A (112)-oriented surface of TaFe2B2 (tantalum iron boride) in I4/mmm was studied in ML-r2SCAN, where its surface energy equals 2.84 J/m².
Within ML-r²SCAN+rVV10, a (0001)-oriented surface of Zr3C2Bi in P6_3/mmc is found to have a surface energy of 1.18 J/m².
Within ML-r2SCAN, a (310)-oriented surface of Sr2O(OH)2 in C2/m is found to have a surface energy of 0.42 J/m².
A (110)-oriented surface of Ca6Zr3C4 (calcium zirconium carbide) in Ccce was studied in ML-PBEsol, where its surface energy equals 0.76 J/m².
Within ML-r2SCAN, a (0001)-oriented surface of intermetallic Ru2Co3Sn in P-3m1 is found to have a surface energy of 1.54 J/m².
Within ML-r²SCAN+rVV10, a (001)-oriented surface of AgAlTeSe in I2_12_12_1 is found to have a surface energy of 0.54 J/m².
Within ML-r2SCAN, a (201)-oriented surface of intermetallic Ta3FeCo4 in P4/mmm is found to have a surface energy of 2.86 J/m².
Within ML-r2SCAN, a (10-14)-oriented surface of RbK2(CO3)2 in R-3m is found to have a surface energy of 0.22 J/m².
Within ML-r2SCAN, a (210)-oriented surface of Tm2CdS4 (thulium cadmium sulfide) in Fd-3m is found to have a surface energy of 0.82 J/m².
A (011)-oriented surface of Ca2MgAs2 (calcium magnesium arsenide) in Ibam was studied in ML-r2SCAN, where its surface energy equals 0.71 J/m².
Within ML-r²SCAN+rVV10, a (110)-oriented surface of MgAl2S4 (magnesium aluminum sulfide) in Aem2 is found to have a surface energy of 0.63 J/m².
A (101)-oriented surface of intermetallic BaIr2Al2 in P4/nmm was studied in ML-r2SCAN, where its surface energy equals 1.07 J/m².
Within ML-r2SCAN, a (11-23)-oriented surface of intermetallic Sr2Pd16Ga in R3m is found to have a surface energy of 1.40 J/m².
A (221)-oriented surface of Sc2CrGaC (scandium chromium gallium carbide) in P4/mmm was studied in ML-r2SCAN, where its surface energy equals 1.91 J/m².
The (111) surface of AgV2Hg4 in Cmcm was studied in ML-r2SCAN, where its surface energy equals 0.76 J/m².
A (211)-oriented surface of intermetallic Nb3Ni in Pm-3n was studied in ML-r²SCAN+rVV10, where its surface energy equals 2.70 J/m².